ML-r2SCAN+rVV10 predicts that CdNaNb (Pnma, #62) has an elastic modulus of 53 GPa.
ML-GGA-PBEsol predicts that CsMo2Na2O10P (P-1, #2) has an elastic modulus of 39 GPa.
ML-r²SCAN predicts that Br4Cs6O (R-3c, #167) has an elastic modulus of 16 GPa.
ML-r²SCAN predicts that Mg6RhAg2 (P-3m1) has an elastic modulus of 71 GPa.
ML-r²SCAN gives AuNbS4 (P4/n, #85) an elastic modulus of 38 GPa.
ML-r²SCAN predicts that TaCo2B (P21/c) has an elastic modulus of 409 GPa.
ML-r2SCAN+rVV10 predicts that La4OV2 (I4/mmm, #139) has an elastic modulus of 71 GPa.
ML-r2SCAN+rVV10 predicts that AcAlBaS4 (P2_1/m, #11) has an elastic modulus of 55 GPa.
ML-r²SCAN gives Sr2Zn4Cu2PdRh (C2) an elastic modulus of 64 GPa.
ML-r²SCAN gives SbTi2U (P4_2/mmc, #131) an elastic modulus of 126 GPa.
ML-r²SCAN gives Co2Nb3Ru2Sb4 (R3m, #160) an elastic modulus of 176 GPa.
ML-r2SCAN+rVV10 predicts that Li2ScPaTe4 (P2/m) has an elastic modulus of 62 GPa.
ML-r²SCAN gives AuBi3Sc4 (I4/mmm, #139) an elastic modulus of 83 GPa.
ML-GGA-PBEsol predicts that Cu2GeZn3 (Cmmm, #65) has an elastic modulus of 81 GPa.
ML-r2SCAN+rVV10 predicts that Hg8S8Te8WZn7 (P1, #1) has an elastic modulus of 44 GPa.
ML-r²SCAN gives Al2O9Ti4 (P-3c1, #165) an elastic modulus of 268 GPa.
ML-r2SCAN+rVV10 predicts that Cs2SiSe2S (C2/m) has an elastic modulus of 16 GPa.
ML-r²SCAN gives InMgY2 (P4/mmm, #123) an elastic modulus of 81 GPa.
ML-r2SCAN+rVV10 gives Ni2Sc2Sn (P4/mbm, #127) an elastic modulus of 124 GPa.
ML-r²SCAN gives NbPtZn (F-43m, #216) an elastic modulus of 138 GPa.
ML-r²SCAN predicts that AlInS4Sr (I-4, #82) has an elastic modulus of 37 GPa.
ML-r2SCAN+rVV10 gives PdPt4 (I4/m, #87) an elastic modulus of 167 GPa.
ML-r²SCAN predicts that AgCr4MnS8 (I4/mmm, #139) has an elastic modulus of 77 GPa.
ML-r²SCAN gives CsCu7Li2Se8 (C2/m, #12) an elastic modulus of 36 GPa.
ML-r2SCAN+rVV10 predicts that CaLu2Sb2 (P4/mbm, #127) has an elastic modulus of 99 GPa.
ML-r2SCAN+rVV10 gives MgNb3Si3W2 (P6_3/mcm, #193) an elastic modulus of 293 GPa.
ML-r²SCAN predicts that N11Si6Y3 (P4bm, #100) has an elastic modulus of 251 GPa.
ML-r2SCAN+D4 gives As2F5O6XeZr (P-3m1, #164) an elastic modulus of 45 GPa.
ML-r²SCAN predicts that CuFe27O33Ra (P1, #1) has an elastic modulus of 151 GPa.
ML-r²SCAN predicts that Cr15O32 (Fmmm, #69) has an elastic modulus of 236 GPa.
ML-r²SCAN predicts that CaCoN3 (C2/m, #12) has an elastic modulus of 54 GPa.
ML-r²SCAN predicts that AlN2Ti4Zn (P-6m2, #187) has an elastic modulus of 282 GPa.